Properties predicted by machine learning for materials that may not exist (not calculations)

When Bi<sub>2</sub>TeS<sub>2</sub> (No. 121) is calculated with ML-r2SCAN and r2SCAN+rVV10, the static dielectric constant is 95. When W<sub>3</sub>Gd<sub>2</sub>O<sub>12</sub> (No. 198) is calculated with ML-HSE, the static dielectric constant is 6.01. We ran ML-r2SCAN and r2SCAN+rVV10 on RbSrAs (P-62m) and found that its static dielectric constant is 13.8. We ran ML-r²SCAN on SrCaSc2O5 (P4/mmm) and found that its static dielectric constant is 30.5. When SnLi<sub>8</sub>O<sub>6</sub> (No. 185) is calculated with ML-r²SCAN, the static dielectric constant is 7.7. When AuBS<sub>2</sub> (No. 9) is calculated with ML-r²SCAN, the static dielectric constant is 6.8. When IrNiBa<sub>2</sub>O<sub>6</sub> (No. 225) is calculated with ML-r2SCAN+U and HSE06, the static dielectric constant is 18.6. We ran ML-r²SCAN on Zn<sub>2</sub>GeS<sub>4</sub> (No. 148) and found that its static dielectric constant is 8.5. When Zn<sub>2</sub>PdP<sub>2</sub>O<sub>8</sub> (No. 216) is calculated with ML-r²SCAN, the static dielectric constant is 7.0. When TiNi<sub>3</sub>Li<sub>2</sub>O<sub>8</sub> (No. 19) is calculated with ML-r2SCAN+U and HSE06, the static dielectric constant is 14.1. When BaSbF<sub>5</sub> (No. 129) is calculated with ML-r2SCAN and r2SCAN+rVV10, the static dielectric constant is 9.5. When MoLu<sub>2</sub>O<sub>6</sub> (No. 15) is calculated with ML-HSE, the static dielectric constant is 17.4. We ran ML-r2SCAN and r2SCAN+rVV10 on GaLiSe<sub>2</sub> (No. 26) and found that its static dielectric constant is 8.0. When BaBeH2F2 (P21/m) is calculated with ML-r²SCAN, the static dielectric constant is 8.7. When Cs2HfTa3O9F3 (P-43m) is calculated with ML-r²SCAN, the static dielectric constant is 25.5. When Ga<sub>6</sub>In<sub>3</sub>Na<sub>2</sub>As<sub>9</sub>P<sub>2</sub> (No. 71) is calculated with ML-r2SCANh, the static dielectric constant is 19.0. When AlLaTe<sub>3</sub> (No. 40) is calculated with ML-r2SCAN and r2SCAN+rVV10, the static dielectric constant is 12.6. When WSnZr<sub>3</sub>O<sub>11</sub> (No. 19) is calculated with ML-r²SCAN, the static dielectric constant is 26.3. When Sc<sub>4</sub>Fe<sub>2</sub>O<sub>9</sub> (No. 165) is calculated with ML-r2SCAN+U+rVV10, the static dielectric constant is 19.7. We ran ML-r²SCAN on Na4RuH6 (R-3c) and found that its static dielectric constant is 9.3. We ran ML-r²SCAN on Zr7V2CoAg4O23 (P1) and found that its static dielectric constant is 23.8. When Be<sub>2</sub>Mg<sub>2</sub>CN<sub>4</sub> (No. 62) is calculated with ML-HSE, the static dielectric constant is 8.7. When HgPbAgCl (No. 9) is calculated with ML-HSEsol, the static dielectric constant is 19.9. When Na<sub>2</sub>PO<sub>4</sub>·H<sub>2</sub>O (No. 4) is calculated with ML-r²SCAN, the static dielectric constant is 5.56.